triclinic Cu13Si2 (space group P-1), V_{Si}⁰ defect, Si-rich conditions / ML-r2SCAN+rVV10 / formation enthalpy 1.17 eV
CaFe2Sn8Si2 (space group Cmcm), neutral Fe vacancy, Fe-rich / ML-DFT-r2SCAN / formation enthalpy 0.71 eV
monoclinic Ge(SO3)2 (space group P21/c), V_{O}⁰ defect, O-rich conditions / ML-DFT-r2SCAN / formation enthalpy 3.11 eV
tetragonal SbLiCdSiSe4 (space group I-4), V_{Li}⁰ defect, Li-rich conditions / ML-DFT-r2SCAN / formation enthalpy 2.32 eV
PdPtAuIn (space group F-43m), neutral Pt vacancy, Pt-rich / ML-DFT-r2SCAN / formation enthalpy 0.60 eV
tetragonal Y2GaSeO (space group I-4m2), V_{Ga}⁰ defect, Ga-rich conditions / ML-r2SCAN+rVV10 / formation enthalpy 0.72 eV
triclinic Cu3V2O8 (space group P-1), Vac_{O}⁰ defect, O-rich conditions / ML-DFT-r2SCAN / formation enthalpy 2.70 eV
monoclinic W5C2 (space group C2/c), V_{C}⁰ defect, C-rich conditions / ML-DFT-r2SCAN / formation enthalpy 0.66 eV
P-AuBr, V_{Br}⁰ defect, Br-rich conditions / ML-r2SCAN+rVV10 / formation enthalpy 1.94 eV
triclinic SrMo2(P2O7)2 (space group P-1), V_{Sr}⁰ defect, Sr-rich conditions / ML-r2SCAN+U / formation enthalpy 7.24 eV
hexagonal BiPdNi (space group P-62m), V_{Pd}⁰ defect, Pd-rich conditions / ML-DFT-r2SCAN / formation enthalpy 0.25 eV
rhombohedral SiNi9Ag2 (space group R-3m), V_{Ag}⁰ defect, Ag-rich conditions / ML-DFT-r2SCAN / formation enthalpy 0.81 eV
monoclinic B3SmFe4O12 (space group Pm), V_{O}⁰ defect, O-rich conditions / ML-r2SCAN+U / formation enthalpy 4.17 eV
orthorhombic SrPdTl2 (space group Cmcm), V_{Sr}⁰ defect, Sr-rich conditions / ML-DFT-r2SCAN / formation enthalpy 2.33 eV
Y2MgSe4 (space group Fd-3m), neutral Y vacancy, Y-rich / ML-r2SCAN+rVV10 / formation enthalpy 9.14 eV
tetragonal HoNi2Ge2 (space group I4/mmm), V_{Ho}⁰ defect, Ho-rich conditions / ML-DFT-r2SCAN / formation enthalpy 4.26 eV